ML-r2SCAN+rVV10 predicts that P63/mmc Ti3Al(10-10) on P6/mmm WZn2(10-11) (remark: this method failed a lab check) has a separation work of 4.07 J/m^2.
ML-r2SCAN+rVV10 predicts that P4mm BaTiO3(100) on Pc Ag2ZnSiS4(010) (remark: this method failed a lab check) has a separation work of 0.68 J/m^2.
ML-r2SCAN+rVV10 gives Pm-3m PrMg(100) on Fd-3m NdPt2(100) (remark: this method failed a lab check) a separation work of 2.92 J/m^2.
ML-r2SCAN+rVV10 gives P63/mmc Ru(0001) on Im-3m Mo(111) (remark: this method failed a lab check) a separation work of 4.63 J/m^2.
ML-r2SCAN+rVV10 predicts that WC(101̄0) on top of InSb(110) (remark: this method failed a lab check) has a separation work of 1.49 J/m^2.
ML-r2SCAN+rVV10 predicts that Au(110) on top of Ba₂ZrS₄(001) (remark: this method failed a lab check) has a separation work of 1.13 J/m^2.
ML-r2SCAN+rVV10 gives Co₂Al₉(001) on top of ε-GaSe(0001) (remark: this method failed a lab check) a separation work of 0.45 J/m^2.
ML-r2SCAN+rVV10 predicts that Fm-3m PbSe(110) on Fm-3m Ar(111) (remark: this method failed a lab check) has a separation work of 0.15 J/m^2.
ML-r2SCAN+rVV10 gives B₁₃C₂(0001) on top of WS₂(0001) (remark: this method failed a lab check) a separation work of 0.63 J/m^2.
ML-r2SCAN+rVV10 predicts that Na₂Te(110) on top of HfSiO₄(101) (remark: this method failed a lab check) has a separation work of 1.09 J/m^2.
ML-r2SCAN+rVV10 predicts that P63/mmc MoSe2(0001) on P21/c Ca3WO6(001) (remark: this method failed a lab check) has a separation work of 0.45 J/m^2.
ML-r2SCAN+rVV10 gives Pm-3m ScRh3(100) on Cmcm BaCu4S3(010) (remark: this method failed a lab check) a separation work of 1.94 J/m^2.
ML-r2SCAN+rVV10 predicts that Immm LiC(101) on I4/mmm Sr2TiO4(001) (remark: this method failed a lab check) has a separation work of 0.87 J/m^2.
ML-r2SCAN+rVV10 gives CaTa₄O₁₁(101̄2) on top of WS₂(0001) (remark: this method failed a lab check) a separation work of 0.36 J/m^2.
ML-r2SCAN+rVV10 gives 4H SiC(112̄0) on top of Nb₂B₃(010) (remark: this method failed a lab check) a separation work of 4.30 J/m^2.
ML-r2SCAN+rVV10 gives RbNdS₂(0001) on top of CuInSe₂(101) (remark: this method failed a lab check) a separation work of 0.26 J/m^2.
ML-r2SCAN+rVV10 gives Fd-3m LaNi2(100) on Fm-3m KF(100) (remark: this method failed a lab check) a separation work of 0.52 J/m^2.
ML-r2SCAN+rVV10 gives BaS₃(001) on top of NdS(100) (remark: this method failed a lab check) a separation work of 1.65 J/m^2.
ML-r2SCAN+rVV10 predicts that P42/mnm GeO2(110) on Pnma Ca3SiO(110) (remark: this method failed a lab check) has a separation work of 2.00 J/m^2.
ML-r2SCAN+rVV10 gives Fd-3m YPt2(110) on F-43m BAs(100) (remark: this method failed a lab check) a separation work of 2.80 J/m^2.
ML-r2SCAN+rVV10 gives SnS₂(0001) on top of WPo₂(0001) [P6₃/mmc] (remark: this method failed a lab check) a separation work of 0.29 J/m^2.
ML-r2SCAN+rVV10 predicts that C2/c LiTa3O8(010) on P42/nmc ZrO2(101) (remark: this method failed a lab check) has a separation work of 2.14 J/m^2.
ML-r2SCAN+rVV10 gives RbNdO₂(0001) on top of TbVO₄(110) (remark: this method failed a lab check) a separation work of 0.36 J/m^2.
ML-r2SCAN+rVV10 gives TiPtSn(110) on top of K₂HgO₂(001) (remark: this method failed a lab check) a separation work of 0.95 J/m^2.